A fitted model's guesses (not first-principles results)

## Ti4MnFe3H4 [P-421m], H migration by the vacancy mechanism, path: the easiest
ML-r2SCAN on a learned potential's paths results
activation barrier for hopping: 1.14 eV